Estimates from a network trained on simulations for known or invented materials

CsLiLaB5H20 in I-42m by ML-r2SCAN meta-GGA -> m_h* 4.9 m₀
As4Co2O9 in P21/c by ML-r2SCAN meta-GGA -> m_h* 12.3 m₀
strontium cobalt tantalum oxide Sr4CoTaO8 in Cmmm by ML-r2SCAN+U -> m_h* 3.3 m₀
niobium molybdenum oxide Nb12MoO33 in P1 by ML-r2SCAN meta-GGA -> m_h* 7.3 m₀
barium gallium ruthenium oxide Ba3GaRu2O9 in P63/mmc by ML-r2SCAN meta-GGA -> m_h* 6.9 m₀
Cs2Se2Te2S in C2/m by ML-r2SCAN+rVV10 -> m_h* 0.70 m₀
Cs2SeOF4 in Cmcm by ML-r2SCAN meta-GGA -> m_h* 20.1 m₀
Cs2(OH)Cl in P21/m by ML-r2SCAN+rVV10 -> m_h* 10.3 m₀